Neural-network predictions for known or invented materials (not simulated directly)

Crystal, Symmetry, Method, Estimated band gap [eV]
Ti3Mg2O8, "P2_12_12_1, #19", ML-evGW0, 5.5